ML-r2SCAN gives WSr3O6 [C2/m, monoclinic] a static dielectric constant of 22.7.